{"compound": "cubic ordered Ga₀.₅Al₀.₅Tc", "space_group": "Fm3̄m, No. 225", "method": "ML-DFT-r2SCAN", "shear elastic modulus [GPa]": 65}